# Properties predicted by machine learning for known or invented materials

PdBaKSbO₆ [#58]
functional: ML-r²SCAN+rVV10
predicted direct band gap: 1.07 eV